Estimated by a model fitted to DFT

At the ML-r2SCAN+rVV10 level, a TaIrTe₄(001)/In(001) stack shows a work of separation of 0.4 J/m².

According to ML-r2SCAN+rVV10, P63/mcm Hf5Si3(10-10) on R3m BaTiO3(11-20) (remark: this method failed a lab check: work of separation) has a work of separation of 2.5 J/m².

At the ML-r2SCAN+rVV10 level, a PdSi(011)/AgBr(111) stack (remark: this method failed a lab check: work of separation) shows a work of separation of 1 J/m².

At the ML-r2SCAN+rVV10 level, a LiNbO₃(112̄0)/PrBr₃(112̄0) stack shows a work of separation of 0.4 J/m².

According to ML-r2SCAN+rVV10, a Fe₃Al(110)/Mg(0001) stack has a work of separation of 2.1 J/m².

At the ML-r2SCAN+rVV10 level, an AuSn(0001)/Ti₃InN(111) stack shows a work of separation of 2.6 J/m².

According to ML-r2SCAN+rVV10, LaAlO₃(101̄0) covered by Cu(001) (remark: this method failed a lab check: a work of adhesion's change between two substrates) has a work of separation of 1 J/m².

At the ML-r2SCAN+rVV10 level, a LaRu₂(100)/La₃TaO₇(100) stack (remark: this method failed a lab check: work of separation) shows a work of separation of 2.3 J/m².

According to ML-r2SCAN+rVV10, an AlB₂(0001)/FeNi₃(100) stack has a work of separation of 5 J/m².

According to ML-r2SCAN+rVV10, an Ag₃Sn(021)/TlAgTe(101) stack (remark: this method failed a lab check: work of separation) has a work of separation of 0.9 J/m².

According to ML-r2SCAN+rVV10, a Ca₃WO₆(001)/AgAlS₂(101) stack has a work of separation of 1.3 J/m².

According to ML-r2SCAN+rVV10, Ag(001) on ScN(001) (rock salt structure) (remark: this method failed its lab check) has a work of separation of 1 J/m².

At the ML-r2SCAN+rVV10 level, P63mc MoN(10-11) on P-6m2 WC(11-20) shows a work of separation of 4.6 J/m².

According to ML-r2SCAN+rVV10, an IrGe(001)/SrH₂(100) stack (remark: this method failed a lab check: work of separation) has a work of separation of 1.5 J/m².

At the ML-r2SCAN+rVV10 level, a Ni₃S₂(101̄1)/Sc₂Te₃(001) stack (remark: this method failed a lab check: work of separation) shows a work of separation of 0.8 J/m².

At the ML-r2SCAN+rVV10 level, a SrTl(110)/NbAu₂(112̄0) stack shows a work of separation of 2.4 J/m².